Values estimated by a neural network for possibly hypothetical materials:

[ML-r²SCAN+rVV10] amorphous S54Y33B13 oxide (remark: a learned potential made the glass): tensile modulus = 55 GPa
[ML-r²SCAN+rVV10] Hf23.3Ge10O66.7 glass (remark: a learned potential made the glass): formation energy E_f = -3.11 eV per atom
[ML-r²SCAN] GaAg2SbTeS3 (Pnma), (100) surface: valence band maximum below the vacuum level = 5.42 eV
[ML-r²SCAN+U] vanadium(IV) sulfide (P21/c), neutral vanadium-site vacancy, in the vanadium-rich limit: ΔEf = 4.43 eV
[ML-r²SCAN] TbIr3B2 (P6/mmm), (20-21) surface plane: electron work function = 4.32 eV
[ML-r²SCAN+U] MgNiGe2O6 (R3): effective mass of holes = 8.6 m_0
[ML-r²SCAN with HSE06's shift] aluminum-sulfur glass (3 at.% Al and 97 at.% S) (remark: a learned potential made the glass; this method failed a lab check): predicted E_Tauc = 2.52 eV
[ML-r²SCAN+rVV10 with HSE06 band edges] monoclinic NbSb2 (10-1) on hexagonal AlN (10-10) (remark: this method failed a lab check): Ec − EF at the interface = 2.87 eV
[ML-r²SCAN+rVV10] strontium hexafluorophosphate (P1): conduction-band effective mass = 0.70 m_0
[ML-r²SCAN] KBaInWO6 (Cmc21) (remark: without LO-TO splitting): top zone-centre optical mode = 880 1/cm
[ML-r²SCAN] Sc2HfN2 (Immm), (1 0 3) surface plane: electron work function = 2.86 eV
[ML-r²SCAN] VCr2C2H (P-3m1): predicted band gap Eg = 0.00 eV